Estimates, from a fitted model

Each compound, then its ML-estimated heat of formation [eV per atom]
Ce2Cs5BrCl14, -2.2
BiSm4, -0.52
Ga7Te8, -0.54
CrYbBr6, -1.5
Pb3Yb10, -0.47
ReCl, -0.35
Zn2MoSe5, -0.57
NiMg, -0.15
FeSr, 0.18
Ga3Mg5, -0.17
Ag0.55Na2.45YBr6 (#148), -1.8
Ho2TiO5, -3.7
Re0.87Ru0.13, -0.08
NaCu2Se2, -0.55
GdAl0.59Cu1.41, -0.35
Ag2GeBF9, -2.3
Dy2STe2, -1.8
IrMg, -0.31
Zr4Ni2O, -1.2
NaLi2La2InN4, -0.9
LiFeH2CO5, -1.6
C6P4Si2, 0.16
Au2Y, -0.8
Cu3YCa2O7, -2.2